Surrogate-model predictions for materials that may not exist (not calculations)

At the ML-r2SCAN+rVV10 level, Sc5Sb4N (space group R3m) shows a total magnetic moment per atom of 0.00 μ_B/atom.
At the ML-r²SCAN level, Mn2FeB4Mo2Pt (space group P-31m) shows a total magnetic moment per atom of 0.00 μ_B/atom.
At the ML-r²SCAN level, Sr$_2$CaZn$_2$ (space group P6$_3$/mcm) shows a total magnetic moment per atom of 0.00 μ_B/atom.
At the ML-r²SCAN level, Mn$_4$Pt$_3$Zn$_2$Hg$_3$ (space group Pmmm) shows a total magnetic moment per atom of 0.00 μ_B/atom.
At the ML-r²SCAN level, CaGa$_2$TiN$_4$ (space group P3$_1$21) shows a total magnetic moment per atom of 0.00 μ_B/atom.
According to ML-r²SCAN, LaY$_2$Mg$_3$ (space group P31m) has a total magnetic moment per atom of 0.00 μ_B/atom.
At the ML-B3LYP level, Rb3Er2SbS6 (space group C2/m) (remark: 4f moments left out) shows a total magnetic moment per atom of 0.00 μ_B/atom.
At the ML-r²SCAN level, Ga4Co4TcOs3O12 (space group P-1) shows a total magnetic moment per atom of 0.00 μ_B/atom.